{"compound": "NaLi5O3", "space_group": "P4/nmm", "method": "ML-r2SCAN", "electronic part of the relative permittivity (ε_el)": 2.72}
{"compound": "Mg₃Ti₉O₂₀", "space_group": "P1, no. 1", "method": "ML-HSE06", "electronic part of the relative permittivity (ε_el)": 5.22}